Compound	Symmetry	Theory	Remark	Result
Ba2FeGa3	P63/mmc	ML-r2SCAN meta-GGA	-	interband contribution to ε_2 at 1.5 eV 22
perovskite RbPdF3	-	ML-r2SCAN meta-GGA	-	density of states effective mass for electrons 4 m_e
SrZn3Fe5Rh4C12	P-4m2	ML-r2SCAN meta-GGA	-	Debye characteristic temperature 531 K
ZrPd2P2	P-3m1	ML-r2SCAN meta-GGA	-	ω_p,max 5.4 eV
Pr3SiSbO9	P213	ML-HSE06 hybrid DFT	4f levels left out	estimated band gap including spin-orbit coupling 5.4 eV
Ge2MoSbO8	I41/a	ML-r2SCAN+U	-	lattice vibrational free energy at 50 K 76 meV atom⁻¹
Mg3Mn3Pd3Pt8	Fm-3m	ML-r2SCAN meta-GGA	-	optical reflectivity R at 650 nm 63 %
cubic CdTe(110)/orthorhombic AlInN2(100) [wurtzite (11-20)]	-	ML-r2SCAN+rVV10	-	minimum distance across the interface d_min 2.2 angstrom